Estimates for ideal, clean interfaces

{"compound": "Ni₂B(101) on a Mg₂Sn(110) substrate", "method": "ML-estimated r2SCAN+rVV10", "remark": "this method failed a lab check: work of separation", "work of separation [J/m^2]": 2.54}
{"compound": "I4/mmm Pt2Si(101) on P63/mmc Pt2B(10-10)", "method": "ML-estimated r2SCAN+rVV10", "work of separation [J/m^2]": 2.87}
{"compound": "Pm-3m ThTe(100) on P6/mmm LaGa2(10-12)", "method": "ML-estimated r2SCAN+rVV10", "work of separation [J/m^2]": 2.83}
{"compound": "BaHfN₂(001) on an InGaP₂(100) [zincblende (110)] substrate", "method": "ML-estimated r2SCAN+rVV10", "work of separation [J/m^2]": 0.61}
{"compound": "Pd₇Se₄(010) on a FeB(001) substrate", "method": "ML-estimated r2SCAN+rVV10", "work of separation [J/m^2]": 2.75}
{"compound": "Fe(110)/NaTaO₃(010) (orthorhombic perovskite type) interface", "method": "ML-estimated r2SCAN+rVV10", "remark": "this method failed a lab check: a work of adhesion's change between two substrates", "work of separation [J/m^2]": 0.72}
{"compound": "Ru(0001)/VC(110) (rock salt type) interface", "method": "ML-estimated r2SCAN+rVV10", "remark": "this method has passed no lab check, and failed one on pairs that react", "work of separation [J/m^2]": 5.34}
{"compound": "TaN(11-20) (P-6m2) on a SnNb₂O₆(100) substrate", "method": "ML-estimated r2SCAN+rVV10", "remark": "this method failed a lab check: work of separation", "work of separation [J/m^2]": 2.37}
{"compound": "Fm-3m Co(111) on P63mc MoN(11-20)", "method": "ML-estimated r2SCAN+rVV10", "work of separation [J/m^2]": 3.58}
{"compound": "LiPd(10-10) on a Pd₄S(110) substrate", "method": "ML-estimated r2SCAN+rVV10", "work of separation [J/m^2]": 3.01}
{"compound": "δ-NbN(100) on a BaNiF₆(10-10) substrate", "method": "ML-estimated r2SCAN+rVV10", "remark": "this method failed a lab check: work of separation", "work of separation [J/m^2]": 2.85}
{"compound": "Fm-3m Co2FeAl(111) on Fd-3m Si(111)", "method": "ML-estimated r2SCAN+rVV10", "remark": "this method failed a lab check: work of separation", "work of separation [J/m^2]": 4.4}
{"compound": "SrO(100) on a Na₃OCl(100) substrate", "method": "ML-estimated r2SCAN+rVV10", "work of separation [J/m^2]": 0.58}
{"compound": "F-43m SiC(100) on Fd-3m Ge(100)", "method": "ML-estimated r2SCAN+rVV10", "work of separation [J/m^2]": 3.14}
{"compound": "NiB(010) on an Ag(110) substrate", "method": "ML-estimated r2SCAN+rVV10", "work of separation [J/m^2]": 2.5}
{"compound": "Pt(100) on a Ti₃AlC₂(0001) substrate", "method": "ML-estimated r2SCAN+rVV10", "work of separation [J/m^2]": 6.79}
{"compound": "P-43m Cu3VS4(110) on Pna21 ZnSiN2(010)", "method": "ML-estimated r2SCAN+rVV10", "work of separation [J/m^2]": 1.06}
{"compound": "Ag₂F(10-10) on an Ag(111) substrate", "method": "ML-estimated r2SCAN+rVV10", "work of separation [J/m^2]": 1.47}
{"compound": "PdCoO₂(0001) on a CrB₄(001) substrate", "method": "ML-estimated r2SCAN+rVV10", "work of separation [J/m^2]": 5.27}
{"compound": "TiAl(001) on a Pt₂Si(101) substrate", "method": "ML-estimated r2SCAN+rVV10", "work of separation [J/m^2]": 4.25}
{"compound": "AgMg(110)/N-terminated Ti₃AlN(001) (antiperovskite type) interface", "method": "ML-estimated r2SCAN+rVV10", "remark": "this method has passed no lab check, and failed one on pairs that react", "work of separation [J/m^2]": 1.92}
{"compound": "RbTbSe₂(10-11) on a RbSmSe₂(10-11) substrate", "method": "ML-estimated r2SCAN+rVV10", "work of separation [J/m^2]": 0.7}
{"compound": "YRh₂(100) on a ScB₂(11-20) substrate", "method": "ML-estimated r2SCAN+rVV10", "work of separation [J/m^2]": 4.14}
{"compound": "ZnSnP₂(110) on an ErNiSb(110) substrate", "method": "ML-estimated r2SCAN+rVV10", "work of separation [J/m^2]": 1.74}
{"compound": "SrTl(110) on a HfH₂(101) substrate", "method": "ML-estimated r2SCAN+rVV10", "work of separation [J/m^2]": 1.37}
{"compound": "Re(0001) on a Cs₂ZrCl₆(111) substrate", "method": "ML-estimated r2SCAN+rVV10", "remark": "this method failed a lab check: work of separation", "work of separation [J/m^2]": 0.4}
{"compound": "Ga(111) on a Ta₃B₂(100) substrate", "method": "ML-estimated r2SCAN+rVV10", "work of separation [J/m^2]": 3.47}
{"compound": "P4/mmm MnPd(110) on Ibam Ti6Ge5(011)", "method": "ML-estimated r2SCAN+rVV10", "work of separation [J/m^2]": 2.95}
{"compound": "P21/m Pt6Si5(001) on Fm-3m SrO(100)", "method": "ML-estimated r2SCAN+rVV10", "remark": "this method failed a lab check: work of separation", "work of separation [J/m^2]": 1.49}
{"compound": "LaCu₂(0001) on a HfSe₂(0001) substrate", "method": "ML-estimated r2SCAN+rVV10", "remark": "this method failed a lab check: work of separation", "work of separation [J/m^2]": 1.42}
{"compound": "Pm-3m HoTl(100) on P63/mcm Ti5Si3(0001)", "method": "ML-estimated r2SCAN+rVV10", "work of separation [J/m^2]": 3.09}
{"compound": "Cmcm CrB(010) on Cmc21 WP2(010)", "method": "ML-estimated r2SCAN+rVV10", "work of separation [J/m^2]": 3.07}